Learned estimates of DFT results for materials that may not exist (not first-principles results).

With ML-r²SCAN+rVV10, we obtain for rock salt-type VC (110) covered by Sb (0001) (remark: this method failed a lab check) a work of separation of 1.72 J/m².
Calculations on Ru-terminated caesium chloride-type RuSi (111) covered by CuZn (110) with ML-r²SCAN+rVV10 (remark: this method failed a lab check) yield a work of separation of 2.84 J/m².
With ML-r²SCAN+rVV10, we obtain for ζ-Fe2N-type W2C (101) covered by Rh (111) (remark: this method failed a lab check) a work of separation of 4.65 J/m².
Calculations on wurtzite-type BeO (10−10) covered by Li (110) with ML-r²SCAN+rVV10 (remark: this method failed a lab check) yield a work of separation of 0.65 J/m².